Estimates, from a fitted model

Columns: ML-estimated electron affinity EA [electronvolts]; ML-estimated enthalpy of formation from the elements [eV/atom]; ML-estimated band gap [electron volts]; ML-estimated ε_0; ML-estimated melting temperature [K]
monoclinic FH6NSnCl3 (Pc), 2.90, -0.80, 4.37, 7.2, 373
MnI2Cl2, 4.24, -0.81, 2.30, 6.1, 597
Ca2H3Cl, 1.24, -1.16, 3.39, 10.0, 1201
monoclinic BH6HgTiCl3 (Pc), 3.32, -0.60, 3.19, 7.4, 467
Fm-3m CsK1.25Na0.75Sb, 1.15, -0.55, 0.94, 14.9, 842
GeH8C2Br3N2, 2.79, -0.39, 3.75, 5.1, 446
CaCdBi2O5, 2.26, -1.71, 2.88, 19.4, 1337
KSn2Cl5, 2.71, -1.40, 3.86, 19.5, 562
Zn1.52Sn0.48N2, 4.31, -0.12, 1.43, 12.2, 1576
Ca0.9Mg0.1Te, 2.89, -1.80, 3.47, 11.4, 1920